formula; symmetry; method; remark; result
Ti (0001)/MoC (10−10) interface; -; ML-r2SCAN+rVV10; this method failed a lab check; angle of contact 0 deg
MgCuNiN (magnesium copper nickel nitride); P4/nmm, #129; ML-r2SCAN; -; ρλ along the most favorable axis 10.6 ×10⁻¹⁶ Ω m²